Approximate values from a learned model

1. tetragonal CsKCa2Bi2 (I-4): ML-r2SCAN+rVV10 estimated band gap with SOC 1.07 eV